Machine-learning estimates, not calculations

P6/mmm YCo5(10-10) on R-3m NaInS2(10-14)
functional: ML-estimated r²SCAN+rVV10
remark: this method failed a lab check: work of separation
work of separation: 1.7 J m⁻²

Fm-3m Ir2P(110) on Cmce CoGe2(110)
functional: ML-estimated r²SCAN+rVV10
work of separation: 3.4 J m⁻²

R-3m MoB2(10-14) on Pmc21 AlGaN2(010) [wurtzite (10-10)]
functional: ML-estimated r²SCAN+rVV10
remark: this method failed a lab check: work of separation
work of separation: 2.4 J m⁻²

CuPd(110) on CaWO4(112) (scheelite structure)
functional: ML-estimated r²SCAN+rVV10
remark: this method failed a lab check: a work of adhesion's change between two substrates
work of separation: 0.8 J m⁻²

Fd-3m LaNi2(111) on R-3m Sr3P2O8(0001)
functional: ML-estimated r²SCAN+rVV10
remark: this method failed a lab check: work of separation
work of separation: 1.2 J m⁻²

Pnma SrRuO3(010) on I4_1/a SrZnF4(001)
functional: ML-estimated r²SCAN+rVV10
remark: this method failed a lab check: work of separation
work of separation: 1.4 J m⁻²

Pnma Co2Si(100) on R-3m HgIn(01-12)
functional: ML-estimated r²SCAN+rVV10
work of separation: 2.7 J m⁻²

Pm-3m SrMg(111) on P6_3/mmc Zr(0001)
functional: ML-estimated r²SCAN+rVV10
work of separation: 2 J m⁻²

Ga(010) on top of SrMoO4(112)
functional: ML-estimated r²SCAN+rVV10
remark: this method failed a lab check: a work of adhesion's change between two substrates
work of separation: 0.7 J m⁻²

P6_3/mmc MnSb(10-10) on I4/mmm Pr2O2Te(101)
functional: ML-estimated r²SCAN+rVV10
remark: this method failed a lab check: work of separation
work of separation: 0.6 J m⁻²

W(110) on LaPO4(001) (monazite structure)
functional: ML-estimated r²SCAN+rVV10
remark: this method failed a lab check: a work of adhesion's change between two substrates
work of separation: 1.1 J m⁻²

Cmcm TiSi2(010) on Cmcm LaRh(111)
functional: ML-estimated r²SCAN+rVV10
work of separation: 2.8 J m⁻²